compound, symmetry, system, theory, remark, result
Ge2(CH4N2S)(CN)2, "P2_1, no. 4", -, ML-r2SCAN meta-GGA, -, bulk modulus 11 GPa
LiY3C, "Pm-3m, no. 221", -, ML-r2SCAN meta-GGA, -, shear modulus 37 GPa
C10H8N4O3S, "P2_1, no. 4", -, ML-r²SCAN+rVV10, -, formation energy -0.1 eV/atom
Fm-3m Xe(100) on Pnna SnWO4(010), -, -, ML-r²SCAN+rVV10, this method failed a lab check, work of separation 0.1 J/m²
SrZr0.25Ti0.75O3/NaSbO3 on LaScO3(001), -, -, an ML model of a dielectric-dependent hybrid+SOC, this method failed a lab check, hole barrier from the first layer into the second 0.6 eV
Y2O2Se, P-3m1, at 300 K, ML-r²SCAN+U, -, isotopically pure lattice thermal conductivity 16 W/(m K)
Zr4Ta2Cd6Ag3, "R-3m, no. 166", -, ML-r2SCAN meta-GGA, -, plasma frequency 3.3 eV
C, P63/mmc, dilute O solute on C's site, ML-r²SCAN+rVV10, -, heat of solution from its element 3.2 eV
Mg6Zr3Ti4HN13, "P2_1, no. 4", -, ML-r2SCAN meta-GGA, -, hole mass 1.0 m_e
"Sr3Ir/Al2O3, interfacial oxygen 2 nm⁻²", -, -, ML-r2SCAN meta-GGA, a learned potential made the glass; this method failed a lab check, effective work function 3.1 eV
AgCuSO4, I-4, -, ML-HSE06 hybrid DFT, -, estimated band gap 2.4 eV
MgS2O6F2, "P-3, no. 147", -, ML-r²SCAN+rVV10, -, bulk modulus 20 GPa